- TiAl(110)/Cu3VS4(110): ML-r2SCAN+rVV10 with HSE06 band edges (remark: this method failed a lab check) electron barrier 0.67 eV
- CuS2(100)/LiF(100): ML-r2SCAN+rVV10 with HSE06 band edges (remark: this method failed a lab check) electron barrier 5.58 eV
- YB4(100)/AlGaAs2(100) [zincblende (110)]: ML-r2SCAN+rVV10 with HSE06 band edges (remark: this method failed a lab check) electron barrier 0.87 eV
- P-6m2 TaN(10-10) on Fm-3m Na2O(110), fit 4: ML-r2SCAN+rVV10 with HSE06 band edges (remark: this method failed a lab check) electron barrier 0.33 eV
- MoSi2(110)/trigonal GeO2(10-11): ML-r2SCAN+rVV10 with HSE06 band edges (remark: this method failed a lab check) electron barrier 1.05 eV
- Sr2Nb5O9(001)/NaNO3(10-14): ML-r2SCAN+rVV10 with HSE06 band edges (remark: this method failed a lab check) electron barrier 0.76 eV
- TiN(100)/triclinic HfZrO4(001) [baddeleyite (001)]: ML-r2SCAN+rVV10 with HSE06 band edges (remark: this method failed a lab check) electron barrier 1.04 eV
- NiAl(110)/SrHfO3(010): ML-r2SCAN+rVV10 with HSE06 band edges (remark: this method failed a lab check) electron barrier 2.15 eV